Estimates, from a fitted model

Columns: ML-estimated mean atomic volume [Å³]; ML-estimated melting point [K]; ML-estimated hardness [HV]; ML-estimated heat of formation [eV/atom]; ML-estimated thermal conductivity k [W/(m K)]
LaHSe2O6 (P21/c) | 14.31, 970, 279, -1.77, 1.60
Ba2Y0.99Al0.01Cu4O8 | 13.45, 1600, 582, -1.95, 3.64
FHfN | 12.24, 2200, 1228, -2.82, 6.2
TiMn3 | 12.98, 1600, 735, -0.23, 15.2
CuH9SN4Cl | 9.66, 450, 95, -0.18, 1.38
MgICl | 28.7, 910, 94, -1.73, 1.66
NiHoInS4 (Fd-3m) | 20.7, 1400, 371, -1.21, 1.52
KRb2YF6 | 19.85, 1300, 113, -3.56, 1.55
OsY4Cl4 (C2/c) | 25.5, 1400, 287, -1.76, 1.45
Tm2Te2Mo0.5S1.5O13 | 13.83, 1100, 368, -2.16, 1.37
InEuAs | 27.6, 1300, 271, -0.93, 1.83
Hg4CdRh0.1Ga1.9Te8 | 31.7, 920, 109, -0.29, 0.68
W2FeLa4NaO12 | 12.94, 1800, 754, -2.95, 2.09
Eu4N4F5O2 | 13.64, 1400, 506, -2.72, 3.16
GdRu2H5InNO9 | 10.31, 1100, 531, -1.45, 2.23
Ge5Au (F-43m) | 19.67, 640, 347, 0.05, 15.0